Machine-learning estimates, not calculations

Formula & Theory & Remark & Result \\
\hline
Cmcm NiB(110) on P4/mmm TiAl(110) & surrogate r²SCAN+rVV10 & - & ideal work of separation (W_sep) 4.23 J/m^2 \\
Ti3AlC2(0001) on top of HfB12(100) & surrogate r²SCAN+rVV10 & - & ideal work of separation (W_sep) 5.21 J/m^2 \\
NbTe2(10-1) on top of V6Si5(010) & surrogate r²SCAN+rVV10 & - & ideal work of separation (W_sep) 1.37 J/m^2 \\
CoPt(001) on top of CrB4(101) & surrogate r²SCAN+rVV10 & - & ideal work of separation (W_sep) 4.41 J/m^2 \\
SrMg(100) on top of LiI(110) & surrogate r²SCAN+rVV10 & this method failed a lab check: work of separation & ideal work of separation (W_sep) 0.49 J/m^2 \\
RuB2(100) on top of Te(10-10) & surrogate r²SCAN+rVV10 & this method failed a lab check: work of separation & ideal work of separation (W_sep) 1.64 J/m^2 \\
I4/mmm TiH2(112) on Fm-3m PbTe(100) & surrogate r²SCAN+rVV10 & this method failed a lab check: work of separation & ideal work of separation (W_sep) 1.02 J/m^2 \\
NiSi(111) on top of K3AuO(110) & surrogate r²SCAN+rVV10 & this method failed a lab check: work of separation & ideal work of separation (W_sep) 0.87 J/m^2 \\
P63/mcm Zr5Si3(10-10) on R-3m Bi(01-12) & surrogate r²SCAN+rVV10 & - & ideal work of separation (W_sep) 2.38 J/m^2 \\
Ge2Sb2Te5(0001) on top of Cd2GeAs4(100) & surrogate r²SCAN+rVV10 & - & ideal work of separation (W_sep) 0.4 J/m^2 \\
GaP(111)A on top of CdCl2(0001) & surrogate r²SCAN+rVV10 & - & ideal work of separation (W_sep) 0.36 J/m^2 \\
Ti3Se4(10-10) on top of LaBi(100) & surrogate r²SCAN+rVV10 & - & ideal work of separation (W_sep) 1.14 J/m^2 \\
PtSn2(111) on top of VH2(111) & surrogate r²SCAN+rVV10 & - & ideal work of separation (W_sep) 1.07 J/m^2 \\
Pt6Si5(001) on top of CsAgO(110) & surrogate r²SCAN+rVV10 & this method failed a lab check: work of separation & ideal work of separation (W_sep) 0.77 J/m^2 \\
Ni(001) on Sr-ended SrZrO3(010) (orthorhombic perovskite structure) & surrogate r²SCAN+rVV10 & this method failed a lab check: a work of adhesion's change between two substrates & separation work 1.45 J/m^2 \\
Ru(10-11) on top of Mg(0001) & surrogate r²SCAN+rVV10 & - & ideal work of separation (W_sep) 3.14 J/m^2 \\
AuSn4(010) on top of SrNb4O6(001) & surrogate r²SCAN+rVV10 & - & ideal work of separation (W_sep) 0.97 J/m^2 \\
Cmcm YGe(001) on P63mc ZnO(11-20) & surrogate r²SCAN+rVV10 & this method failed a lab check: work of separation & ideal work of separation (W_sep) 1.91 J/m^2 \\
R3m MoS2(0001) on P212121 As2O5(100) & surrogate r²SCAN+rVV10 & - & ideal work of separation (W_sep) 0.35 J/m^2 \\
Pm-3m VIr3(100) on Pnnm RuP2(101) & surrogate r²SCAN+rVV10 & this method failed a lab check: work of separation & ideal work of separation (W_sep) 4.6 J/m^2 \\
Pm-3m CoAl(110) on Pa-3 PtAs2(110) & surrogate r²SCAN+rVV10 & this method failed a lab check: work of separation & ideal work of separation (W_sep) 2.44 J/m^2 \\
La(001) on Zr-ended SrZrO3(101) (orthorhombic perovskite structure) & surrogate r²SCAN+rVV10 & this method failed a lab check: a work of adhesion's change between two substrates & separation work 1.68 J/m^2 \\
Cmcm NbB(010) on P63/m PrBr3(11-20) & surrogate r²SCAN+rVV10 & this method failed a lab check: work of separation & ideal work of separation (W_sep) 0.92 J/m^2 \\
Bi2TeO5(100) on top of LiF(100) & surrogate r²SCAN+rVV10 & - & ideal work of separation (W_sep) 0.35 J/m^2 \\
NbB2(11-20) on top of KInTe2(110) & surrogate r²SCAN+rVV10 & this method failed a lab check: work of separation & ideal work of separation (W_sep) 1.29 J/m^2 \\
MgB2(0001) on top of Ba3SnO(100) & surrogate r²SCAN+rVV10 & - & ideal work of separation (W_sep) 2.35 J/m^2 \\
RuSi(100) on top of ThOTe(001) & surrogate r²SCAN+rVV10 & - & ideal work of separation (W_sep) 0.87 J/m^2 \\
LaNi2(111) on top of Ba3SnO(111) & surrogate r²SCAN+rVV10 & - & ideal work of separation (W_sep) 1.36 J/m^2 \\
ZrSiSe(001) on top of Si2CN4(100) & surrogate r²SCAN+rVV10 & this method failed a lab check: work of separation & ideal work of separation (W_sep) 0.31 J/m^2 \\
HfB12(110) on top of ZnSnSb2(110) & surrogate r²SCAN+rVV10 & this method failed a lab check: work of separation & ideal work of separation (W_sep) 1.87 J/m^2 \\
Pd2Si(10-10) on top of Y4C5(010) & surrogate r²SCAN+rVV10 & - & ideal work of separation (W_sep) 3.24 J/m^2 \\
Pa-3 PdAs2(111) on P-3c1 Mg4Ta2O9(0001) & surrogate r²SCAN+rVV10 & this method failed a lab check: work of separation & ideal work of separation (W_sep) 0.85 J/m^2 \\